amorphous SiO2/HfO2 with an oxide layer of 50% Gd and 50% Ce by ML-r2SCAN meta-GGA (remark: a learned potential made the glass; this method failed a lab check; the HfO2 is largely crystalline) => threshold voltage shift ΔV$_{th}$ -0.473 V